Estimates from a network trained on simulations for real and hypothetical materials:

amorphous Ta71Bi12Te11Al6 oxide by ML-r2SCAN (remark: a learned potential made the glass) → static relative permittivity ε_r 19.1
copper (111)/yttrium fluoride (001) interface by ML-r2SCAN+rVV10 with HSE06 band edges → n-type barrier height 4.50 eV
Y2OBr [R-3m], (0001) surface by ML-r2SCAN → specific surface energy 0.32 J m-2
Sr8SiBi2Te3 [C2, No. 5] by ML-HSE06 → estimated bandgap 1.55 eV
calcium deposited on zinc oxide (0001) by ML-r2SCAN → interface energy E_int -6.73 J m-2
MoZn2AlO4 [I-4, No. 82] by ML-r2SCAN, quasi-harmonic to first order → mean linear thermal expansion coefficient at 300 K from r2SCAN 3.7 10⁻⁶/K
ThP2S6 [P42/m, No. 84] by ML-DD-r2SCANH with spin-orbit coupling → estimated bandgap 3.96 eV
Cd2Ag4Sn3Te2Se2S6(01-13) surface [P-3m1, No. 164] by ML-r2SCAN → specific surface energy 0.29 J m-2
MoNi4 deposited on 4H-SiC (000-1) by ML-r2SCAN → interface energy E_int 1.22 J m-2
chromium(III) chloride (0001) [R-3] with a sodium bromide (100) [Fm-3m] overlayer by ML-r2SCAN+rVV10 with HSE06 band edges → valence-band edge of the film above that of the substrate 1.53 eV
VCoRhGa [F-43m, No. 216] by ML-r2SCAN → ω_p 1.38 eV
amorphous As63Sb33Se4 by an ML model of a learned potential → mass per unit volume 5.36 g/cc